README: all listed values are machine-learned estimates of what the stated method would give and should not be cited as calculations or measurements. Some random noise has been added.

The relaxed adhesion energy (work per area to split the interface, minimized over which surface keeps the impurity) for a film of Co(0001) on tetragonal zirconia-structured HfO$_{2}$(001) with 3.9e14 atoms/cm² of F at the interface (remark: this method failed a lab check: a work of adhesion's change between two substrates), according to ML-predicted r2SCAN+rVV10, is 1.2 J/m^2.
In ML-predicted r2SCAN+rVV10, the relaxed work of separation (cost per unit area of detaching the film, with the impurity on the more favourable face) associated with an overlayer of Ag(001) on SrMoO$_{3}$(110) with 2.3 H atoms per square nanometre at the buried interface (remark: this method has passed no lab check, and failed one on pairs that react) is about 0.9 J/m^2.
Going by ML-predicted r2SCAN+rVV10, the relaxed work of separation (impurity left on the energetically preferred surface) for the Ru(0001)/baddeleyite-structured HfO$_{2}$(111) boundary decorated with 4.1 S atoms per square nanometre (remark: this method failed a lab check: a work of adhesion's change between two substrates) should be 0.3 J/m^2.
Estimated film-substrate work of separation (including relaxation, with the impurity remaining on the surface where it is more stable) for In(101) bonded to B-terminated VB$_{2}$(0001) with 7.2e14 Ti atoms per square centimetre in between (remark: this method has passed no lab check, and failed one on pairs that react) (ML-predicted r2SCAN+rVV10): about 2.75 J/m^2.
Within ML-predicted r2SCAN meta-GGA, the interfacial work of separation for the In(101)/Si$_{2}$N$_{2}$O(010) interface with 1 ML of Ti (remark: not checked against measurements) comes to 2.2 J/m^2.
For reference, the ML-predicted r2SCAN meta-GGA work of separation after relaxation for the Co(0001)/rutile-structured TiO$_{2}$(100) boundary decorated with 8.6e14 atoms/cm² of B (remark: not checked against measurements) is 1.1 J/m^2.
Evaluating the impurity-modified work of separation for an overlayer of Ir(111) on RuO$_{2}$(101) with F at an areal density of 11.3 nm^-2 at the buried interface (remark: not checked against measurements) with ML-predicted r2SCAN meta-GGA gives 0.8 J/m^2.
Applied to an interface holding B at 0.20 monolayer coverage between Co(0001) and rutile-structured TiO$_{2}$(101) (remark: this method failed a lab check: a work of adhesion's change between two substrates), ML-predicted r2SCAN+rVV10 gives the relaxed work of separation (impurity left on the energetically preferred surface) as about 1.39 J/m^2.
We consider the interface between Cu(001) and TaB(111) containing an amount of S equivalent to 3/4 ML (remark: this method has passed no lab check, and failed one on pairs that react), for which the ML-predicted r2SCAN+rVV10 relaxed separation energy per unit area is about 1.62 J/m^2.
[ML-predicted r2SCAN+rVV10] The interfacial work of separation for Tl(0001) on rock salt-structured TaN(110) with an amount of N equivalent to 1.38 ML trapped beneath the film (remark: this method has passed no lab check, and failed one on pairs that react) is 0.6 J/m^2.
This section concerns the Fe(110)/NaCl(110) interface after the addition of N at 0.42 monolayer coverage (remark: not checked against measurements), whose relaxed separation work (lower of the values for leaving the impurity on the film or on the substrate) in ML-predicted r2SCAN meta-GGA is 0.4 J/m^2.
